Estimates from a network trained on simulations for known or invented materials

Task: estimate the ML-r2SCAN+rVV10 with HSE06 band edges result for the InGaO$_3$(0001)/hexagonal MoTe$_2$(0001) interface.
Answer: E$_v$(InGaO$_3$) - E$_v$(MoTe$_2$) -2.97 eV

Q: What does ML-r2SCAN+rVV10 with HSE06 band edges give for the tellurium self-interstitial (Te$_{\mathrm{i}}$) in MgCdTe$_2$ [Pmc2$_1$] (remark: further charges may be stable)?
A: The transition level ε(1+/0) measured from the VBM is 0.39 eV.

Task: estimate the ML-r2SCAN with HSE06's shift result for melt-quenched amorphous Al$_{23}$Se$_6$Te$_{44}$Zn$_{27}$ (remark: a learned potential made the glass; this method failed a lab check).
Answer: estimated Tauc-plot optical bandgap 1.82 eV

Q: What does ML-DD-RSH-CAM give for a mercury antisite on the sulfur site (Hg$_{\mathrm{S}}$) in MgHgS$_2$ [R$\bar{3}$m] (remark: further charges may be stable)?
A: The acceptor ionization energy (0/1-) is 3.02 eV.

Q: What does ML-r2SCAN give for a (103)-oriented ThFe$_2$B$_2$ surface [I4/mmm]?
A: The workfunction is 3.55 eV.

Task: estimate the ML-r2SCAN+rVV10 result for a film of RuAl(110) on Ta-terminated Ta$_2$N(0001) (ε-Fe2N type) (remark: this method failed a lab check).
Answer: work of separation W$_{sep}$ 5.53 J/m2

Task: estimate the ML model of a dielectric-dependent hybrid+SOC result for SrTiO3/LaYO3 on SrHf0.75Ti0.25O3(001) (remark: this method failed a lab check).
Answer: E$_c$(LaYO$_3$) - E$_c$(SrTiO$_3$) 3.17 eV

Q: What does ML-HSE06 give for Cr on Bi's site in Sr3BiO3Cl3 [Pnma] (remark: further charges may be stable)?
A: The transition level ε(1+/0) measured from the VBM is 1.83 eV.

Task: estimate the ML-r2SCAN result for a neutral sodium vacancy (V$_{\mathrm{Na}}$) in NaInO$_2$ (sodium indate) [I4$_1$/amd] (under sodium-rich conditions).
Answer: formation energy E$_f$ 4.22 eV

Task: estimate the ML-HSE06 result for zirconium replacing scandium (Zr$_{\mathrm{Sc}}$) in BaScCuTe$_3$ [Cmcm] (remark: further charges may be stable).
Answer: transition level ε(1+/0) measured from the VBM 0.68 eV

Task: estimate the ML-r2SCAN result for a stack with a mixed oxide of gallium (50%) and tin (50%) between amorphous SiO$_2$ and amorphous HfO$_2$ at a coverage of 3.6×10¹⁴ cations/cm² (remark: a learned potential made the glass; this method failed a lab check; the HfO2 is largely crystalline).
Answer: shift in threshold voltage 0.045 V

Q: What does ML-r2SCAN+rVV10 give for Li$_8$Ge$_2$SSe$_7$ [Pmn2$_1$]?
A: The ΔE$_f$ is -1.10 eV per atom.

Q: What does ML-r2SCAN+rVV10 with HSE06 band edges give for bromine replacing sulfur (Br$_{\mathrm{S}}$) in SrSnS$_2$ [R$\bar{3}$m] (remark: further charges may be stable)?
A: The acceptor ionization energy (0/1-) is 1.90 eV.

Q: What does ML-HSE06 give for Sc2SnO5 [P-1]?
A: The estimated band-gap energy is 4.94 eV.

Task: estimate the ML-r2SCAN result for GeTe2 [C2/c] (at 300 K).
Answer: lattice thermal conductivity without isotope scattering 0.91 W m-1 K-1

Q: What does ML-r2SCAN+rVV10 with HSE06 band edges give for a film of CuPd(110) on SiO$_2$(111) (α-cristobalite structure)?
A: The n-type Schottky barrier is 5.00 eV.